Within ML-r2SCAN+rVV10, ZnMgK2H2F4 in I4/mmm (300 K) is found to have an isotopically pure lattice thermal conductivity of 4 W/(m K).
a Mo2N(001)/La3TaO7(100) junction was studied in ML-r2SCAN+rVV10 (remark: this method failed a lab check), where its work of separation equals 1.1 J/m².
Pb vacancy hopping in Hf3Pb2O8 in C2/m (ion charge: 2, path: the easiest) was studied in ML-HSE06 on a learned potential's paths, where its migration barrier equals 1.2 eV.
Within ML-r2SCAN+rVV10, I4/mmm Pt2Si(100) on Pnma Sb2S3(100) (remark: this method failed a lab check) is found to have a work of separation of 0.9 J/m².
Within ML-r2SCAN with HSE06 band edges, a Cu antisite on the Si site (CuSi) in FeCu2SiSe4 in I-42m (at the chemical potential limit most favorable to the defect) (remark: further charges may be stable) is found to have a formation energy with Fermi level in mid gap of 0.7 eV.
an In0.75Al0.1875Ga0.0625As0.75Sb0.25/InGaAs (In fraction 0.0625) heterostructure on a (001) GaAs0.875P0.125 substrate was studied in ML-HSE06 with spin–orbit coupling (remark: this method failed a lab check), where its electron barrier from the first layer into the second equals 0.2 eV.
FePt(100) on a SrMg2Bi2(0001) substrate was studied in ML-r2SCAN+rVV10 with HSE06 band edges (remark: this method failed a lab check), where its electron barrier equals 0.5 eV.
Within ML-r2SCAN meta-GGA, the Ni2Ge/CdS(10-10) interface is found to have an interface energy of 1.1 J/m².
a GaSb/AlAsSb (Sb fraction 0.3125) heterostructure on a (001) In0.5Ga0.5As substrate was studied in ML-HSE06 with spin–orbit coupling (remark: this method failed a lab check), where its electron barrier from the first layer into the second equals -0.2 eV.
A dilute Bi impurity in rhenium in Im-3m was studied in ML-r2SCAN meta-GGA, where its heat of solution from its element equals 3.0 eV.
an Al(111)/Cu2WS4(001) junction was studied in ML-r2SCAN+rVV10 (remark: this method failed a lab check), where its work of separation equals 0.5 J/m².
amorphous Ga70Zn21Hf5Se4 oxide was studied in ML-r2SCAN meta-GGA (remark: a learned potential made the glass), where its static dielectric constant equals 12.
A dilute Ir impurity in ω-hafnium was studied in ML-r2SCAN meta-GGA, where its heat of solution from its element equals -0.5 eV.
Within ML-HSE06 hybrid DFT, Cu2ScLaGeSi in P3m1 is found to have a predicted band gap of 0.0 eV.
InRh3Y2 in R-3m was studied in ML-r2SCAN meta-GGA (remark: without LO-TO splitting), where its top optical phonon equals 236 cm⁻¹.
a-YSiOx (Y:Si = 90:10) was studied in ML-r2SCAN meta-GGA (remark: a learned potential made the glass), where its static dielectric constant equals 17.